Estimates, from a fitted model

Columns: ML-estimated volume per atom [Å³]; ML-estimated thermal conductivity [W/mK]; ML-estimated melting point [kelvin]; ML-estimated bulk modulus K [GPa]
C12Co8La21Tb7 is 23.7 1.47 1249 61
KAgS5 is 24.4 0.84 625 17.5
Al2FeI6O is 34.9 0.91 668 13.5
LuAl7Se3 is 20.3 13.6 1272 64
NaHo3H4Se2O11 is 11.98 1.38 1065 68
K2Zr7Se15 is 28.1 1.56 1587 27.9
La21Sb7Ru8C12 is 23.3 1.47 1596 79
La2Se9 is 27.3 1.05 1008 32.9